Learned estimates of DFT results for real and hypothetical materials (not calculations):

ML-r2SCAN run on V5Rh6Zn (Immm), (010) surface finished: work function = 4.49 eV
ML-HSE06 + SOC run on In₀.₃₇₅Ga₀.₆₂₅As₀.₅₆₂₅P₀.₄₃₇₅/Si₁₋ₓGeₓ (x = 0.71875) interface grown on GaAs(001) (remark: this method failed a lab check) finished: hole barrier from the first layer into the second = -0.44 eV